Estimated by a model fitted to DFT

## monoclinic HfO2, pair made of a substitutional iron impurity at the hafnium site and a substitutional silicon impurity at the hafnium site
ML-estimated hybrid DFT (HSE06) results
binding energy Eb ((Fe(Hf)-Si(Hf))′′′ formed from Fe(Hf)′′ + Si(Hf)′, isolated defects minus complex): 0.02 eV

## GaN, pair made of a substitutional silicon impurity at the gallium site and a gallium vacancy defect
ML-hybrid DFT (HSE06) results
binding energy Eb ((Si(Ga)-Vac(Ga))^{•} formed from Si(Ga)^{•} + Vac(Ga)^{×}, isolated defects minus complex): 0.42 eV